# Surrogate-model predictions (not calculations)

When the NbGa₃(001)/ilmenite-type calcium stannate (0001) interface is calculated with ML-r2SCAN+rVV10 with HSE06 band edges (remark: this method failed a lab check), the n-type Schottky barrier height is 0.3 eV. When the SrIn₂P₂(10-10)/indium niobate (11-1) heterointerface is calculated with ML-r2SCAN+rVV10 with HSE06 band edges, the valence band offset (SrIn₂P₂ relative to InNbO₄) is 4.4 eV. When the Ir₆Rh₆SeO(011) surface in Amm2 is calculated with ML-DFT-r2SCAN, the vacuum work function is 5.1 eV. We ran ML-DFT-HSE06 on the (100) surface of RbMnF4·H2O in C2/c (from the bulk band edges) and found that its VBM depth below vacuum is 7.0 eV. When MgBi₃TeHPt₂ in Cccm is calculated with ML-r2SCAN+rVV10, the predicted band-gap energy is 0.0 eV. We ran ML-DFT-r2SCAN on gallium arsenide (110) covered by MoNi₃ and found that its γ_int is 1.0 J/m². We ran ML-r2SCAN+rVV10 on lanthanum nitride (100) on top of lutetium(10-10) (remark: this method failed a lab check) and found that its separation work is 2.0 J/m². When Bi₂TeSCl₂ in Cm is calculated with ML-DFT-HSE06, the predicted band-gap energy is 1.8 eV. When the (331) surface of LiPd2Cd in Fm-3m is calculated with ML-DFT-r2SCAN, the vacuum work function is 3.9 eV. When 53.8In₂O₃·26.2HfO₂·20ZnO glass is calculated with ML-r2SCAN+rVV10 (remark: a learned potential made the glass), the density is 7.3 g/cm^3. When K₆Ho₈O₁₂(O₂)₃ in P2₁/c is calculated with ML-r2SCAN0, the high-frequency relative permittivity is 2.9. When Ti₄Ir₂Au in I4/mmm is calculated with ML-r2SCAN, quasi-harmonic to first order, the direction-averaged linear expansion coefficient αL(300 K) computed with the r2SCAN functional is 8 ppm/K. When YZr₂Ru₃ in P-3m1 is calculated with ML-DFT-r2SCAN, the predicted band-gap energy is 0.0 eV. We ran ML-DFT-HSE06 on the Sn self-interstitial in zinc-blende tin telluride (remark: further charges may be stable) and found that its (+1/0) donor level above the valence band is 0.4 eV. We ran ML-DFT-r2SCAN on one aluminum and one zinc atom with their lattice sites swapped in Ir₂ZnAl in P4/mmm (charge: 0) and found that its close anti-site pair energy is 0.2 eV. We ran ML-DFT-HSE06 on Ga3Cu4Sn2F21 in P-1 and found that its high-frequency relative permittivity is 2.8. When a neutral O vacancy defect in PtAu₂ZrO₅ in Pmn2₁ (in the oxygen-rich limit) is calculated with ML-DFT-r2SCAN, the formation energy E_f is 2.2 eV. When the lithium(110)/Mo-terminated dimolybdenum boride (001) interface is calculated with ML-r2SCAN+rVV10 (remark: this method failed a lab check), the ideal work of separation (W_sep) is 2.3 J/m². When Ta₃In₉CuNi₁₃ in P4/mmm is calculated with ML-DFT-r2SCAN, the incompressibility is 154 GPa. We ran ML-DFT-r2SCAN on the (0001) surface of Fe2Ru7 in P-31m and found that its r²SCAN adsorption energy of H is -0.6 eV. When an isolated Ir impurity in germanium (Ge) in I4₁/amd is calculated with ML-DFT-r2SCAN, the enthalpy of dissolution of the solute from its elemental form is -0.2 eV. We ran ML-DFT-r2SCAN on LiCu3Ge2O6 in C2/m and found that its hole eff. mass is 3.0 m_0. We ran ML-DFT-HSE06 on KCuIrS3 in P-31m and found that its predicted band-gap energy is 1.5 eV. We ran ML-DFT-HSE06 on Rb₃Sr₃Ce₃HfSe₁₄ in Ibam and found that its predicted band-gap energy is 0.6 eV.